Neural-network predictions for known or invented materials.

At the ML-PBEsol+U level, FeNbF6 [P-1] shows a static dielectric constant of 6.55.